Estimated by a model fitted to DFT

ML-estimated HSE06 gives a complex of Be substituting for Si and substitutional Br on the Si site at nearest-neighbour separation in 4H-SiC (remark: shallow levels aren't counted) a -1/-2 level, VBM-referenced of 3.06 eV.

ML-estimated HSE06 gives a nearest-neighbor pair of Sc in place of one Si atom and an Al atom occupying a Si site in ZrSiO4 in I41/amd (remark: shallow levels aren't counted) a ε(+2/+1) referenced to the valence band edge of 0.01 eV.

estimated HSE06 predicts that the Ru_C-Ni_i pair in diamond (C) (remark: shallow levels aren't counted) has a thermodynamic charge transition level (+2/+1) from the valence band of 1.16 eV.

ML-predicted HSE06 gives a single I atom replacing O in the first coordination shell of the Ag-on-Hf substitution in polar orthorhombic HfO2 in Pca21 (remark: shallow levels aren't counted) a location of ε(-2/-4) above the valence band edge of 5.58 eV.

ML-predicted HSE06 predicts that the nearest-neighbour pair of Re occupying one Zn site and a single Y atom replacing In in InGaZnO4 in P2/m (an ordered alloy) (remark: shallow levels aren't counted) has a position of the +2/+1 level above the VBM of 2.61 eV.

ML-predicted HSE06 predicts that I at a site normally held by O and one Ga atom in place of a host Hf atom on neighbouring sites in HfZrO4 in Pc (an ordered alloy) (remark: shallow levels aren't counted) has an energy of the +7/+6 transition above the valence band top of 0.2 eV.

estimated HSE06 predicts that B substituting for Ge adjacent to Sr on the Ge sublattice in quartz-type GeO2 (remark: shallow levels aren't counted) has a transition level for -1/-2 relative to the VBM of 3.05 eV.

ML-predicted HSE06 predicts that substitutional C on the O site and interstitial Li on neighbouring sites in α-quartz SiO2 (remark: shallow levels aren't counted) has a position of the +1/0 level above the VBM of 3.28 eV.

ML-predicted HSE06 predicts that a single O vacancy and an extra Cu atom between lattice sites side by side in anatase (TiO2) (remark: shallow levels aren't counted) has an energy of the +4/+3 transition above the valence band top of 1.72 eV.

ML-HSE06 gives Br on the O sublattice directly beside the Cr interstitial in bixbyite In2O3 (remark: shallow levels aren't counted) a transition level for +4/+3 relative to the VBM of 0.93 eV.

ML-HSE06 predicts that the Ag_Si-Co_i complex in diamond cubic Si in Fd-3m (remark: shallow levels aren't counted) has a 0/-1 ionization level above the VBM of 0.8 eV.

estimated HSE06 gives one S atom in place of a host As atom adjacent to Ti occupying one Ga site in cubic GaAs (remark: shallow levels aren't counted) a (+1/0) level measured from the valence band maximum of 1.24 eV.

ML-estimated HSE06 gives the nearest-neighbour pair of Fe at a site normally held by In and a single C atom replacing P in zinc-blende InP (remark: shallow levels aren't counted) a E(0/-1) − E_VBM of 0.18 eV.

ML-estimated HSE06 gives a single Nb atom replacing Zn and a single K atom replacing Zn side by side in wurtzite ZnO (remark: shallow levels aren't counted) a +1/0 level relative to the VBM of 2.49 eV.

ML-HSE06 gives a complex of P replacing an Al atom and a N atom at an interstitial site in wurtzite AlN (remark: shallow levels aren't counted) a -1/-3 level, VBM-referenced of 5.42 eV.

ML-predicted HSE06 predicts that Sr on Al's site next to interstitial Cu in corundum (Al2O3) (remark: shallow levels aren't counted) has a +3/+2 thermodynamic level (from VBM) of 0.39 eV.

ML-HSE06 predicts that a nearest-neighbor pair of substitutional Sb on the Si sublattice and F at a Si site in SiGe, ordered as zinc blende (the real alloy is random) (remark: shallow levels aren't counted) has a 0/-1 level relative to the VBM of 1.07 eV.

ML-HSE06 predicts that the F_i-N_i complex in wurtzite BeO (remark: shallow levels aren't counted) has a 0/-1 thermodynamic level (from VBM) of 4.27 eV.

ML-estimated HSE06 predicts that a vacancy on the Hf sublattice and La on the Hf sublattice on neighbouring sites in HfSiO4 in I41/amd (remark: shallow levels aren't counted) has a transition level above valence band (+1/0) of 0.73 eV.